Surrogate-model predictions

According to ML-HSE06, a germanium substitutional on gallium next to the lithium interstitial (Ge_Ga–Liᵢ) in wurtzite GaN has a binding energy (positive if they attract) (Ge_Ga(+1) + Li_i(+1) + 2 e⁻ → Ge_Ga–Li_i(0)) of -0.47 eV.
At the estimated HSE06 level, a tantalum substitutional on carbon next to a vanadium substitutional on silicon in 4H-SiC (P6₃mc) shows a binding energy (positive if they attract) (Fermi level at the conduction band's bottom) of 1.05 eV.
At the surrogate HSE06 level, an arsenic substitutional on aluminum next to a boron substitutional on aluminum (As_Al–B_Al) in wurtzite AlN (P6₃mc) shows a binding energy (positive if they attract) (As_Al(-2) + B_Al(0) → As_Al–B_Al(-2)) of 0.77 eV.
At the ML-HSE06 level, an arsenic substitutional on oxygen next to a niobium substitutional on zirconium (As_O–Nb_Zr) in monoclinic ZrO₂ (P2₁/c) shows a binding energy (positive if they attract) (As_O(+7) + Nb_Zr(+1) → As_O–Nb_Zr(+8)) of -0.73 eV.
At the surrogate HSE06 level, a strontium substitutional on boron next to the chlorine interstitial (Sr_B–Clᵢ) in BN (F4̄3m) shows a binding energy (positive if they attract) (Sr_B(-1) + Cl_i(+1) → Sr_B–Cl_i(0)) of 1.91 eV.
According to ML-estimated HSE06, a chlorine substitutional next to an antimony substitutional (Cl_Ge–Sb_Ge) in Ge-I has a binding energy (positive if they attract) (between neutral defects) of 1.17 eV.
According to surrogate HSE06, Fe on Zn's site next to a vacancy of Zn in InGaZnO4 (P2/m) (an ordered alloy) has a binding energy (positive if they attract) (Fe_Zn(+1) + v_Zn(-2) → Fe_Zn–v_Zn(-1)) of 0.95 eV.
According to ML-predicted HSE06, a calcium substitutional on hafnium next to a phosphorus substitutional on hafnium (Ca_Hf–P_Hf) in monoclinic HfO₂ (P2₁/c) has a binding energy (positive if they attract) (Ca_Hf(0) + P_Hf(+1) + h⁺ → Ca_Hf–P_Hf(+2)) of 1.17 eV.
According to ML-predicted HSE06, a beryllium substitutional on aluminum next to an yttrium substitutional on aluminum (Be_Al–Y_Al) in α-Al₂O₃ has a binding energy (positive if they attract) (Be_Al(0) + Y_Al(0) → Be_Al–Y_Al(0)) of 0.51 eV.
At the ML-predicted HSE06 level, the manganese interstitial next to interstitial oxygen (Mnᵢ–Oᵢ) in ordered Hf₀.₅Zr₀.₅O₂ (Pc) (modeled as an ordered alloy) shows a binding energy (positive if they attract) (between neutral defects) of 2.99 eV.
According to surrogate HSE06, a carbon substitutional on gallium next to a calcium substitutional on gallium (C_Ga–Ca_Ga) in beta-Ga₂O₃ has a binding energy (positive if they attract) (C_Ga(+1) + Ca_Ga(+1) → C_Ga–Ca_Ga(+2)) of 1.15 eV.